Output of a DFT surrogate for known or invented materials

ML-DFT-HSE06 predicts that K2Rb2Li12SiPoO12 [P-1] has an estimated bandgap of 3.76 eV.

ML-DFT-HSE06 gives CAl2S4 [Pnma] an estimated bandgap of 2.69 eV.

ML-DFT-HSE06 gives Al4Ge3O12 [I222] an estimated bandgap of 5.38 eV.

ML-DFT-HSE06 gives CH4N2Se [Pnma] an estimated bandgap of 3.79 eV.